Surrogate-model predictions

Formula & Method & Remark & Work of separation [J/m^2] \\
\hline
Pm-3m FeNi3(111) on Im-3m V(110) & estimated r²SCAN+rVV10 & - & 5.5 \\
RbAu (110) [Pm-3m]/Cu3TaTe4 (110) [P-43m] junction & estimated r²SCAN+rVV10 & - & 1 \\
Pb (111) in contact with Zr-terminated SrZrO3 (010) (orthorhombic perovskite type) & estimated r²SCAN+rVV10 & this method failed a lab check: a work of adhesion's change between two substrates & 0.6 \\
CoSn (10-10) [P6/mmm]/PdHg (101) [P4/mmm] junction & estimated r²SCAN+rVV10 & - & 2.4 \\
Ti4O5 (100) [I4/m]/Zr5Si3 (0001) [P6_3/mcm] junction & estimated r²SCAN+rVV10 & - & 2.8 \\
Ni(111) on LaAlO3(10−10) (rhombohedral perovskite structure) & estimated r²SCAN+rVV10 & this method failed a lab check: a work of adhesion's change between two substrates & 1.3 \\
Pt (111) in contact with HfC (110) (rock salt type) & estimated r²SCAN+rVV10 & this method has passed no lab check, and failed one on pairs that react & 5.1 \\
NaNO3 (0001) [R-3c]/Si (111) [Fd-3m] junction & estimated r²SCAN+rVV10 & - & 1.6 \\